README: all listed values are machine-learned estimates of what the stated method would give and should not be cited as calculations or measurements. Some random noise has been added.

In the case of oxygen-site selenium neighboring beryllium-site vanadium in bromellite (BeO), the binding energy (neutral defects, energy cost of separating the pair) from surrogate hybrid DFT (HSE06) is about 0.50 eV.
For N substituting for P next to interstitial Co in zinc-blende InP (F-43m, cubic), the surrogate hybrid DFT (HSE06) complex binding energy (neutral defects, energy cost of separating the pair) is 0.6 eV.
Next is C on the Se sublattice with the Se vacancy as its nearest neighbour in 1L WSe2, where surrogate hybrid DFT (HSE06) puts the neutral-pair binding energy at 1.7 eV.
Entry for the Te_{As}-v_{As} complex in AlAs: surrogate hybrid DFT (HSE06) binding energy (positive if they attract) (between neutral defects) = 1.07 eV.
Note that the surrogate hybrid DFT (HSE06) binding energy (positive if they attract) (between neutral defects) for a substitutional Bi impurity at the O site neighboring a substitutional Pt impurity at the Ti site in tetragonal strontium titanium trioxide is 1.38 eV.
Applied to the Sc-Ge pair (Sc_Al–Ge_Al) in AlAs, surrogate hybrid DFT (HSE06) gives the binding energy for neutral defects (positive if bound) as 0.5 eV.
Checked the surrogate hybrid DFT (HSE06) binding energy of the complex (energy cost of separating the pair) for neutral pair from neutral constituents for a copper–palladium defect pair (Cu_Sn–Pdᵢ) in α-SnO (P4/nmm, No. 129) and got about 0.5 eV.
The surrogate hybrid DFT (HSE06) prediction for the E_bind (neutral defects, positive = bound) of the Te-F pair (Te_S–Fᵢ) in 2H-WS₂ (P6₃/mmc) is 0.3 eV.
For a Sc–Na defect pair (Sc$_{i}$–Na$_{Si}$) in zirconium silicate (ZrSiO$_{4}$) (I4$_{1}$/amd), the surrogate hybrid DFT (HSE06) binding energy (positive if they attract) (between neutral defects) is 9.64 eV.
We consider a nearest-neighbor V_{N}–N_{i} pair in wurtzite gallium mononitride, for which the surrogate hybrid DFT (HSE06) pairing energy (positive means attraction) for neutral defects is about 6.5 eV.
Evaluating the pair binding energy for neutral pair from neutral constituents (energy cost of separating the pair) for a defect pair of chromium at the cerium position and calcium at the cerium position in ceria (ceric oxide) (#225) with surrogate hybrid DFT (HSE06) gives 0.8 eV.
The short answer is that the surrogate hybrid DFT (HSE06) E<sub>b</sub> for neutral defects (energy cost of separating the pair) for the Cr<sub>Al</sub>-Ga<sub>La</sub> associate in rhombohedral LaAlO<sub>3</sub> (R-3c, No. 167) is about 0.3 eV.
Our surrogate hybrid DFT (HSE06) estimate of the binding energy (positive if they attract) (between neutral defects) for a defect pair of a vanadium-on-molybdenum substitution and an interstitial chromium atom in molybdenite (MoS2) (P6_3/mmc) is 1.4 eV.
In the surrogate hybrid DFT (HSE06) description of substitutional In on the B site next to substitutional Pt on the B site in hexagonal BN, the binding energy (positive if they attract) (between neutral defects) is about 1.37 eV.
Here the binding energy Eb (neutral pair from neutral constituents, energy cost of separating the pair) for a defect pair of a vacant As site and a substitutional Ca impurity at the In site in CuAu-I ordered InGaAs2 (P-4m2, ordered alloy) is given by surrogate hybrid DFT (HSE06) as 1.63 eV.
If surrogate hybrid DFT (HSE06) is used for a pair made of an arsenic-for-oxygen substitution and an oxygen vacancy in rutile SnO2, the resulting association energy (> 0 is attractive) for neutral pair from neutral constituents is 1.6 eV.
Density functional theory with surrogate hybrid DFT (HSE06) puts the E_bind (energy cost of separating the pair) for neutral defects for scandium at the zinc position paired with phosphorus at the tellurium position (Sc_Zn–P_Te) in cubic ZnTe at 1.9 eV.
Going by surrogate hybrid DFT (HSE06), the pairing energy for neutral pair from neutral constituents (energy cost of separating the pair) for the C_i–Zr_i complex in rhombohedral LaAlO3 should be 5.04 eV.
